Formula, Symmetry, Method, Estimated hydrostatic deformation potential of the lowest direct gap (dE/d ln V) [eV]
triclinic B5 Cl1 H6 N3, "P-1, no. 2", ML-r2SCAN+rVV10, 0.51